Surrogate-model predictions

crystal	functional	remark	result
Pm-3m TbHg(111) on Pm-3m MgPd(100)	ML-estimated r2SCAN+rVV10	-	ideal work of separation (W_sep) 2.75 J m-2
I-4 Cu2ZnGeTe4(001) on P4/nmm AgLaOS(001)	ML-estimated r2SCAN+rVV10	-	ideal work of separation (W_sep) 1.37 J m-2
cubic LaMg(111)/tetragonal MnPd(001)	ML-estimated r2SCAN+rVV10	-	ideal work of separation (W_sep) 2.58 J m-2
Fm-3m ErSb(100) on P-3m1 Ag2F(01-11)	ML-estimated r2SCAN+rVV10	-	ideal work of separation (W_sep) 1.51 J m-2
orthorhombic Mo₂C(010)/rhombohedral SrSn₂As₂(0001)	ML-estimated r2SCAN+rVV10	-	ideal work of separation (W_sep) 1.79 J m-2
hexagonal WC(101̄1)/hexagonal LaCu₂(101̄1)	ML-estimated r2SCAN+rVV10	-	ideal work of separation (W_sep) 3.07 J m-2
trigonal CaMg₂N₂(101̄1)/NaCl-type HoN(100)	ML-estimated r2SCAN+rVV10	-	ideal work of separation (W_sep) 1.52 J m-2
tetragonal CoPt(100)/tetragonal FePt(101)	ML-estimated r2SCAN+rVV10	-	ideal work of separation (W_sep) 3.89 J m-2
hexagonal MgB₂(101̄1)/cubic Mg₃NF₃(100)	ML-estimated r2SCAN+rVV10	this method failed a lab check: work of separation	ideal work of separation (W_sep) 1.01 J m-2
antifluorite Ir₂P(111)/cubic Pd₃Sn(100)	ML-estimated r2SCAN+rVV10	-	ideal work of separation (W_sep) 3.4 J m-2
hexagonal Sc₅Si₃(0001)/cubic Rb₂O(111)	ML-estimated r2SCAN+rVV10	this method failed a lab check: work of separation	ideal work of separation (W_sep) 1.77 J m-2
hexagonal Ru(101̄0)/hexagonal Co(101̄1)	ML-estimated r2SCAN+rVV10	-	ideal work of separation (W_sep) 4.76 J m-2
B2 NdHg(110)/body-centered cubic Na(110)	ML-estimated r2SCAN+rVV10	-	ideal work of separation (W_sep) 0.89 J m-2
orthorhombic NbB(010)/C49 ZrSi₂(021)	ML-estimated r2SCAN+rVV10	-	ideal work of separation (W_sep) 4.15 J m-2
cubic TiC(100)/orthorhombic RuSb₂(101)	ML-estimated r2SCAN+rVV10	this method failed a lab check: work of separation	ideal work of separation (W_sep) 1.76 J m-2
Nb(110) on TaN(110) (rock salt structure)	ML-estimated r2SCAN+rVV10	this method has passed no lab check, and failed one on pairs that react	separation work 4.24 J m-2
P63mc InN(0001)B on R-3m Sb2Te2Se(0001)	ML-estimated r2SCAN+rVV10	-	ideal work of separation (W_sep) 0.54 J m-2
P6/mmm YSi2(10-10) on Fm-3m ZrC(100)	ML-estimated r2SCAN+rVV10	-	ideal work of separation (W_sep) 2.4 J m-2
I41/a SrAu2O4(110) on Pnma BaBr2(101)	ML-estimated r2SCAN+rVV10	-	ideal work of separation (W_sep) 0.94 J m-2
C2221 Y3TaO7(110) on P-3m1 Nd2O3(0001)	ML-estimated r2SCAN+rVV10	-	ideal work of separation (W_sep) 2.2 J m-2
hexagonal HfB₂(0001)/γ-KNO₃(112̄0)	ML-estimated r2SCAN+rVV10	this method failed a lab check: work of separation	ideal work of separation (W_sep) 4.84 J m-2
face-centered cubic Au(110)/monoclinic MoO₂(101̄)	ML-estimated r2SCAN+rVV10	-	ideal work of separation (W_sep) 0.78 J m-2
tetragonal Sr₂Nb₅O₉(001)/tetragonal TaP(001)	ML-estimated r2SCAN+rVV10	-	ideal work of separation (W_sep) 2.44 J m-2
cubic Ir(100)/cubic BaF₂(111)	ML-estimated r2SCAN+rVV10	this method failed a lab check: work of separation	ideal work of separation (W_sep) 0.65 J m-2
orthorhombic PtSi(101)/zircon-type HfSiO₄(100)	ML-estimated r2SCAN+rVV10	this method failed a lab check: work of separation	ideal work of separation (W_sep) 0.9 J m-2
orthorhombic Mo₂C(010)/rhombohedral Sr₃P₂O₈(011̄2)	ML-estimated r2SCAN+rVV10	this method failed a lab check: work of separation	ideal work of separation (W_sep) 1.47 J m-2
Pm-3m LaMg(111) on R-3 MgPSe3(0001)	ML-estimated r2SCAN+rVV10	this method failed a lab check: work of separation	ideal work of separation (W_sep) 2.26 J m-2
cubic ScSe(100)/face-centered cubic Au(111)	ML-estimated r2SCAN+rVV10	-	ideal work of separation (W_sep) 1.85 J m-2
interface between Sr(001) and Nb₂C(0001)	ML-estimated r2SCAN+rVV10	this method has passed no lab check, and failed one on pairs that react	separation work 1.83 J m-2
tetragonal Ta₂Se(001)/trigonal Pr₂O₂S(0001)	ML-estimated r2SCAN+rVV10	this method failed a lab check: work of separation	ideal work of separation (W_sep) 0.5 J m-2
L12 ThRh₃(110)/cubic LaMg(100)	ML-estimated r2SCAN+rVV10	-	ideal work of separation (W_sep) 4.09 J m-2
tetragonal Sr₄P₂O(101)/tetragonal SnO₂(101)	ML-estimated r2SCAN+rVV10	-	ideal work of separation (W_sep) 1.76 J m-2